## junction between LaInO<sub>3</sub> and BaSnO<sub>3</sub> grown on LaGaO<sub>3</sub>(001)
an ML model of a dielectric-dependent hybrid with spin–orbit coupling results
remark: this method failed a lab check
conduction band offset (BaSnO<sub>3</sub> relative to LaInO<sub>3</sub>): -2.18 eV

## Mg2Cd2TeS3 [C2]
ML-DD-RSH-CAM with spin-orbit coupling results
estimated energy band gap: 3.17 eV

## NiSi<sub>2</sub>(110) contact to ML PtSe<sub>2</sub>
ML-r2SCAN+rVV10 with HSE06 band edges results
remark: this method failed a lab check
n-type Schottky barrier: 0.82 eV

## β-Al1.5In0.25Ga0.25O3/β-AlIn0.5Ga0.5O3 on β-In0.25Ga1.75O3(001)
an ML model of a dielectric-dependent hybrid with spin–orbit coupling results
remark: this method failed a lab check
valence band offset (β-Al<sub>1.5</sub>In<sub>0.25</sub>Ga<sub>0.25</sub>O<sub>3</sub> relative to β-AlIn<sub>0.5</sub>Ga<sub>0.5</sub>O<sub>3</sub>): -0.25 eV